Predictions of a model fitted to DFT for real and hypothetical materials

At the ML-r2SCAN+U level, monoclinic Al2Rb4O5 (#15) (at T = 300 K) shows a k_L (no isotope scattering) of 1.1 W m-1 K-1. According to ML-DFT (r2SCAN), Ba4Al6O12S (I-43m) has an average lattice thermal conductivity κ_L at 300 K without isotope scattering (Boltzmann transport equation, r2SCAN) of 1.9 W m-1 K-1. According to ML-DFT (r2SCAN), trigonal W2AlRbO8 (#164) (at T = 300 K) has a k_L (no isotope scattering) of 2.4 W m-1 K-1. At the ML-DFT (r2SCAN) level, orthorhombic SnSr6N2S (#31) (temperature: 300) shows an average lattice thermal conductivity κ_L at 300 K without isotope scattering (Boltzmann transport equation, r2SCAN) of 1.3 W m-1 K-1. At the ML-r2SCAN+rVV10 level, triclinic HgZnMg4Te6 (#2) (temperature: 300) shows an average lattice thermal conductivity κ_L at 300 K without isotope scattering (Boltzmann transport equation, r2SCAN) of 1.4 W m-1 K-1. According to ML-DFT (r2SCAN), tetragonal GeS2 (#98) (temperature: 300) has an average lattice thermal conductivity κ_L at 300 K without isotope scattering (Boltzmann transport equation, r2SCAN) of 1.9 W m-1 K-1. According to ML-DFT (r2SCAN), tetragonal Ba6AsP2H2C6N3 (#87) (at T = 300 K) has a k_L (no isotope scattering) of 1.2 W m-1 K-1. According to ML-DFT (r2SCAN), monoclinic GaInCa2As5 (#15) (at T = 300 K) has a k_L (no isotope scattering) of 1.7 W m-1 K-1.